These calculated values have been blurred a little, so none is exact.

Result for P substituting for Si in atomic layer 1 of the interface between amorphous Co<sub>0.50</sub>Si<sub>0.50</sub> and Si (site 3, coordinated by 4 Co and 2 Si, sample 1), approximate HSE06 with spin–orbit coupling level, electron Schottky barrier shift Δφ<sub>Bn</sub>: about -0.21 eV.
With the approximate r2SCAN functional, the strongest segregation energy for the Ir(Ge) alloy at 600 K works out to about -1.2 eV.
Property: valence band offset of Al<sub>0.5</sub>Ga<sub>0.5</sub>As<sub>0.625</sub>Sb<sub>0.375</sub> with respect to AlP<sub>0.9375</sub>Sb<sub>0.0625</sub>; system: Al<sub>0.5</sub>Ga<sub>0.5</sub>As<sub>0.625</sub>Sb<sub>0.375</sub>/AlP<sub>0.9375</sub>Sb<sub>0.0625</sub>, strained to GaAs (001); approximate HSE06 with spin–orbit coupling value: 1.38 eV.
System: the Ru(11-23) GB with O_i at site 1; functional: approximate r2SCAN (Ansatz, on a learned potential's structure, mesh ang: 32); segregation energy per point defect: -1.81 eV.
Within approximate r2SCAN+rVV10 with HSE06 band edges, the valence band offset of CdPSe<sub>3</sub> with respect to WSi<sub>2</sub>N<sub>4</sub> for a WSi<sub>2</sub>N<sub>4</sub>/CdPSe<sub>3</sub> heterobilayer (remark: this method failed a lab check: barrier for holes) comes to -0.06 eV.
With the approximate r2SCAN functional, the binding energy (positive if bound) for (S<sub>O</sub>-F<sub>i</sub>)<sup>•</sup> from S<sub>O</sub><sup>••</sup> + F<sub>i</sub>′ for the S<sub>O</sub>-F<sub>i</sub> associate in baddeleyite-type hafnium oxide (remark: S_O–F_i can rearrange into a lower defect; F_i can rearrange into a lower defect) works out to 1.5 eV.
Based on approximate HSE06, the binding energy (positive if bound) for neutral defects for the La<sub>Hf</sub>-Y<sub>Hf</sub> associate in zircon-type hafnium silicate is estimated at 0.4 eV.
In the approximate r2SCAN description of Sb in place of As at the interface of Al0.5Ga0.5As on GaAs(001) (0.78×10¹⁴ per cm²), the segregation energy E<sub>seg</sub> from the GaAs interior is about 0.09 eV.
For the W (111)/monolayer WSSe (S side down) contact (remark: the sheet didn't stay whole; this method failed a lab check: a barrier's change between two contacts, against spectra), we find the approximate r2SCAN+rVV10 with HSE06 band edges E<sub>c</sub> − E<sub>F</sub> at the interface to be about 0.5 eV.
The vacancy formation energy E<sub>f</sub> for vacancy-mediated Zn diffusion on the Ru sublattice in ruthenium (No. 194, hcp), according to approximate r2SCAN, is 2.68 eV.
Estimated valence band offset of BiOBr with respect to BiBrTe for a BiBrTe/BiOBr heterobilayer (remark: this method failed a lab check: barrier for holes) (approximate r2SCAN+rVV10 with HSE06 band edges): -2.27 eV.
This section concerns N on O's site next to N on O's site in wurtzite ZnO (P63mc), whose (-/2-) defect level above the top of the valence band in approximate PBE0 is 2.99 eV.
Turning to the Y<sub>Ge</sub>-V<sub>O</sub> associate in alpha-quartz germanium dioxide (No. 152) (remark: Y_Ge can rearrange into a lower defect), the approximate HSE06 binding energy (positive if bound) for neutral defects amounts to about 2.3 eV.
